| Compound | Theory | Remark | φBn [eV] |
|---|---|---|---|
| YSi2 (001) (I41/amd) contact on FeAlS2 (101) (I-42d) | ML-r²SCAN+rVV10 with HSE06 band edges | this method failed a lab check | 1.02 |
| P4/mmm Ba2Nb5O9(001) on Pna21 BeGeN2(010), fit 2 | ML-r²SCAN+rVV10 with HSE06 band edges | this method failed a lab check | 2.30 |
| Ba2Nb5O9 (001) (P4/mmm) contact on CdCN2 (11-20) (R-3m) | ML-r²SCAN+rVV10 with HSE06 band edges | this method failed a lab check | 1.21 |
| In (101) (I4/mmm) contact on Ge2Sb2Te5 (0001) (P-3m1), lattice match 2 | ML-r²SCAN+rVV10 with HSE06 band edges | this method failed a lab check | -0.08 |
| TaN (11-20) (P-6m2) contact on SrCaSn (001) (Pnma) | ML-r²SCAN+rVV10 with HSE06 band edges | this method failed a lab check | 0.52 |
| P-31m Ta2As(10-10) on Ia-3 In2O3(100) | ML-r²SCAN+rVV10 with HSE06 band edges | this method failed a lab check | -0.53 |
| Co (10-10) (P63/mmc) contact on Cs2P3 (001) (Fmmm) | ML-r²SCAN+rVV10 with HSE06 band edges | this method failed a lab check | 1.36 |
| R-3m Sb(01-15) on Pnma LaScO3(001) | ML-r²SCAN+rVV10 with HSE06 band edges | this method failed a lab check | 2.99 |
| AlB2 (10-12) (P6/mmm) contact on BaHfN2 (001) (P4/nmm) | ML-r²SCAN+rVV10 with HSE06 band edges | this method failed a lab check | 1.64 |
| Ag (100) (Fm-3m) contact on WSe2 (0001) (P63/mmc) | ML-r²SCAN+rVV10 with HSE06 band edges | this method failed a lab check | 0.44 |
| Ir (111) (Fm-3m) contact on GeTe (100) (Fm-3m) | ML-r²SCAN+rVV10 with HSE06 band edges | this method failed a lab check | 0.34 |
| Ag (111) (Fm-3m) contact on PbSb2O6 (10-12) (P-31m) | ML-r²SCAN+rVV10 with HSE06 band edges | this method failed a lab check | 1.12 |
| HfB2 (10-11) (P6/mmm) contact on MgI2 (0001) (P-3m1) | ML-r²SCAN+rVV10 with HSE06 band edges | this method failed a lab check | 1.14 |
| C2/m CoGe(110) on P63/mmc AgCoO2(0001) | ML-r²SCAN+rVV10 with HSE06 band edges | this method failed a lab check | 1.57 |
| As (0001) (R-3m) contact on CaF2 (111) (Fm-3m) | ML-r²SCAN+rVV10 with HSE06 band edges | this method failed a lab check | 4.19 |
| Fm-3m TiC(100) on Pnma YScO3(001) | ML-r²SCAN+rVV10 with HSE06 band edges | this method failed a lab check | 3.35 |
| P42/mnm IrO2(110) on Pnma Na2S5(011), fit 3 | ML-r²SCAN+rVV10 with HSE06 band edges | this method failed a lab check | 1.97 |
| Fm-3m Al(111) on I-42d CaGeN2(110) | ML-r²SCAN+rVV10 with HSE06 band edges | this method failed a lab check | 1.76 |
| AcH2 (110) (Fm-3m) contact on BAs (110) (F-43m) | ML-r²SCAN+rVV10 with HSE06 band edges | this method failed a lab check | 1.16 |
| YGe3 (021) (Cmcm) contact on AgGaS2 (101) (I-42d) | ML-r²SCAN+rVV10 with HSE06 band edges | this method failed a lab check | 0.84 |
| Fm-3m Au(100) on Pnma ThS2(001) | ML-r²SCAN+rVV10 with HSE06 band edges | this method failed a lab check | 0.52 |
| ZrB2 (0001) (P6/mmm) contact on LiZnP (110) (F-43m) | ML-r²SCAN+rVV10 with HSE06 band edges | this method failed a lab check | 0.63 |
| P63/mmc La(0001) on R-3m Bi2Se3(0001) | ML-r²SCAN+rVV10 with HSE06 band edges | this method failed a lab check | -0.61 |
| LaPd3 (111) (Pm-3m) contact on K2Te (111) (Fm-3m) | ML-r²SCAN+rVV10 with HSE06 band edges | this method failed a lab check | 0.32 |